Estimates for ideal, clean interfaces

ZrB2(0001) on top of Sr3SnO(100) was studied in surrogate r2SCAN+rVV10, where its work of separation W_sep equals 2.3 J/m².
Cmcm TiSi2(010) on Fm-3m Ag(100) was studied in surrogate r2SCAN+rVV10, where its work of separation W_sep equals 2.4 J/m².
Within surrogate r2SCAN+rVV10, InTaO4(110) on top of CaAgAs(10-10) is found to have a work of separation W_sep of 1.5 J/m².
Mo3Si(100) on top of ZrSi2(010) was studied in surrogate r2SCAN+rVV10, where its work of separation W_sep equals 4.1 J/m².
LaCd(111) on top of MgB9N(0001) was studied in surrogate r2SCAN+rVV10 (remark: this method failed a lab check: work of separation), where its work of separation W_sep equals 2.5 J/m².
P63/mmc Tc(0001) on Fm-3m Li3Sb(100) was studied in surrogate r2SCAN+rVV10 (remark: this method failed a lab check: work of separation), where its work of separation W_sep equals 1.9 J/m².
Within surrogate r2SCAN+rVV10, ZrSiSe(001) on top of Ca2Al2O5(110) (remark: this method failed a lab check: work of separation) is found to have a work of separation W_sep of 0.6 J/m².
Within surrogate r2SCAN+rVV10, WN(10-12) on top of Ba2PbO4(001) (remark: this method failed a lab check: work of separation) is found to have a work of separation W_sep of 2.3 J/m².
Hf2S(0001) on top of AlF3(11-20) was studied in surrogate r2SCAN+rVV10 (remark: this method failed a lab check: work of separation), where its work of separation W_sep equals 1.3 J/m².
TmMg(100) on top of Lu(0001) was studied in surrogate r2SCAN+rVV10, where its work of separation W_sep equals 2.4 J/m².
BaMg2P2(0001) on top of LiCl(100) was studied in surrogate r2SCAN+rVV10, where its work of separation W_sep equals 0.5 J/m².
Within surrogate r2SCAN+rVV10, Fddd TiSi2(010) on P42/mnm MoO2(100) is found to have a work of separation W_sep of 2.6 J/m².
cubic La(111) on top of Ti5Si3(0001) was studied in surrogate r2SCAN+rVV10, where its work of separation W_sep equals 2.6 J/m².
Within surrogate r2SCAN+rVV10, WB(001) on top of TmIn3(110) is found to have a work of separation W_sep of 2.5 J/m².
Within surrogate r2SCAN+rVV10, ZrW2(110) on top of SrN2O6(110) (remark: this method failed a lab check: work of separation) is found to have a work of separation W_sep of 3 J/m².
Within surrogate r2SCAN+rVV10, Ti2O(01-11) on top of KCuO2(110) (remark: this method failed a lab check: work of separation) is found to have a work of separation W_sep of 4.7 J/m².
P42/mnm RuO2(110) on Pmmn Cu3Ge(100) was studied in surrogate r2SCAN+rVV10, where its work of separation W_sep equals 1.7 J/m².
Within surrogate r2SCAN+rVV10, Nb3Au(100) on top of Y3TaO7(010) (remark: this method failed a lab check: work of separation) is found to have a work of separation W_sep of 1.9 J/m².
Within surrogate r2SCAN+rVV10, P-31m Ta2N(0001) on P6322 Ni3N(0001) is found to have a work of separation W_sep of 6.2 J/m².
I4/mcm Zr2Si(101) on I4/mmm MoSi2(101) was studied in surrogate r2SCAN+rVV10, where its work of separation W_sep equals 3.7 J/m².
Within surrogate r2SCAN+rVV10, P6/mmm YCo5(0001) on R-3c Al2O3(0001) (remark: this method failed a lab check: work of separation) is found to have a work of separation W_sep of 2.2 J/m².
PtSi(101) on top of AgYTe2(101) was studied in surrogate r2SCAN+rVV10 (remark: this method failed a lab check: work of separation), where its work of separation W_sep equals 1.4 J/m².
Within surrogate r2SCAN+rVV10, TaMoN(001) on top of TlBr(110) (remark: this method failed a lab check: work of separation) is found to have a work of separation W_sep of 0.8 J/m².
Within surrogate r2SCAN+rVV10, Pb(111) on Si-terminated X1 oxyorthosilicate-structured La2SiO5(010) (remark: this method failed a lab check: a work of adhesion's change between two substrates) is found to have a work of separation W_sep of 0.4 J/m².